Surrogate-model predictions

Pm-3m NbIr3(110) on I4/mmm VNi3(101) | surrogate r2SCAN+rVV10 | separation work: 6.47 J/m²
Ce (111) deposited on Sr-terminated cubic perovskite-type SrMoO₃ (001) | surrogate r2SCAN+rVV10 (remark: this method has passed no lab check, and failed one on pairs that react) | ideal work of separation (W_sep): 1.78 J/m²
P4/mmm SrNb4O6(001) on Fm-3m CaTe(100) | surrogate r2SCAN+rVV10 (remark: this method failed a lab check: work of separation) | separation work: 0.69 J/m²
trigonal SrZn₂P₂ (0001) with a tetragonal Ga₂AsP (100) [zincblende (110)] overlayer | surrogate r2SCAN+rVV10 | separation work: 0.68 J/m²
Pm-3m YPt3(110) on Fm-3m LiH(100) | surrogate r2SCAN+rVV10 (remark: this method failed a lab check: work of separation) | separation work: 2.49 J/m²
cubic LiCl (100) with a cubic KF (100) overlayer | surrogate r2SCAN+rVV10 | separation work: 0.33 J/m²
hexagonal WB₂ (0001) with a tetragonal CuAl₂ (101) overlayer | surrogate r2SCAN+rVV10 | separation work: 4.2 J/m²
orthorhombic FeP₂ (001) with a rhombohedral Bi₂Te₂Se (0001) overlayer | surrogate r2SCAN+rVV10 | separation work: 0.73 J/m²
cubic ZnGa₂O₄ (100) with a monoclinic Al₂O₃ (100) overlayer | surrogate r2SCAN+rVV10 | separation work: 1.35 J/m²
tetragonal InPS₄ (100) with a hexagonal YCu₅ (112̄1) overlayer | surrogate r2SCAN+rVV10 (remark: this method failed a lab check: work of separation) | separation work: 1.68 J/m²
trigonal SnSe₂ (0001) with an orthorhombic SrSn (111) overlayer | surrogate r2SCAN+rVV10 (remark: this method failed a lab check: work of separation) | separation work: 1.11 J/m²
cubic SrO (100) with a cubic YP (100) overlayer | surrogate r2SCAN+rVV10 (remark: this method failed a lab check: work of separation) | separation work: 0.62 J/m²
tetragonal AgAuF₄ (100) with a tetragonal MnGa (001) overlayer | surrogate r2SCAN+rVV10 (remark: this method failed a lab check: work of separation) | separation work: 3.98 J/m²
orthorhombic TaB (010) with a hexagonal CuS (0001) overlayer | surrogate r2SCAN+rVV10 | separation work: 3.98 J/m²
tetragonal TaP (001) with a cubic SrMg (100) overlayer | surrogate r2SCAN+rVV10 | separation work: 2.85 J/m²
hexagonal YSi₂ (101̄1) with a hexagonal Sr (0001) overlayer | surrogate r2SCAN+rVV10 | separation work: 1.48 J/m²
P43212 Cu2S(101) on Pnnm InS(100) | surrogate r2SCAN+rVV10 | separation work: 0.79 J/m²
Ibam Ti6Ge5(011) on R32 Ni3S2(21-31) | surrogate r2SCAN+rVV10 | separation work: 2.93 J/m²
monoclinic Ni₅Ge₃ (100) with a hexagonal Cd (101̄0) overlayer | surrogate r2SCAN+rVV10 | separation work: 2.35 J/m²
cubic Cu (100) with a cubic Co₂MnSn (111) overlayer | surrogate r2SCAN+rVV10 | separation work: 3.35 J/m²
Fm-3m CaO(100) on R-3 NiTiO3(10-11) | surrogate r2SCAN+rVV10 | separation work: 1.06 J/m²
Fm-3m ThN(100) on P-3m1 SrZn2As2(10-11) | surrogate r2SCAN+rVV10 (remark: this method failed a lab check: work of separation) | separation work: 0.99 J/m²
Mg (0001) deposited on FeB-type HfSi (210) | surrogate r2SCAN+rVV10 (remark: this method has passed no lab check, and failed one on pairs that react) | ideal work of separation (W_sep): 1.98 J/m²
monoclinic Y₂Si₂O₇ (010) with a tetragonal IrO₂ (101) overlayer | surrogate r2SCAN+rVV10 (remark: this method failed a lab check: work of separation) | separation work: 1.24 J/m²